Au4Sn2Sb (space group P21/m) / ML-r²SCAN / 66 component of the elastic stiffness tensor in Voigt notation 17 GPa
BiCuO(VO4) (space group P-1, #2) / ML-r2SCAN shifted to the HSE06 gap / photon energy hν at the 10 per micron onset of direct absorption 4.0 eV
LaRh4 (space group I4/mmm, #139) / ML-r²SCAN / σ_abs/V for a small spherical nanoparticle in water at λ = 700–1350 nm 3.3 μm²/μm³
GaNbCrO7 (space group P-3m1, #164) / ML-r2SCAN+rVV10 / predicted minimum direct band gap 2.0 eV
LiGe2CO2 (space group P63/mmc) / ML-r²SCAN / V/N 12 Å³/atom
Pd2MoGa (space group Fm-3m, #225) / ML-r²SCAN / solar energy absorption of an opaque layer 40 %
SrMgPI (space group R-3m, #166) / ML-r2SCAN+rVV10 / predicted E_g (with SOC) 2.2 eV
Ba2Sr2Y2GaCuO12 (space group C2/m, #12) / ML-r2SCAN shifted to the HSE06 gap / 589 nm birefringence 0.5
rhombohedral ZnTiO3(0001) on trigonal MgBe2N2(10-11) / ML-r2SCAN+rVV10 with HSE06 band edges / conduction band offset of ZnTiO3 with respect to MgBe2N2 -3.2 eV
YLuBi2Te2O4 (space group Pc, #7) / ML-r²SCAN / hole effective mass along the c axis 1.7 m₀
Ag6InFe (space group P4/mmm) / ML-r²SCAN / Im ε_inter at ħω = 1.5 eV 20
Ti12O25 (space group C2/m, #12) / ML-r2SCAN shifted to the HSE06 gap / photon energy hν at the 1 per micron onset of direct absorption 3.7 eV
Ti5V6O16 (space group R-3m) / ML-r2SCAN+U / magnetization 0.00 T
Al2CoWS6 (space group C2/m, #12) / ML-r2SCAN+U / width of the magnon spectrum 41 meV
Mg5Zr2Ti4N11 (space group C2/m, #12) / ML-r²SCAN / 11 component of the elastic stiffness tensor in Voigt notation 439 GPa
AlRh2Pt8 (space group C2/m, #12) / ML-r²SCAN / magnetic moment 0.11 μ_B/atom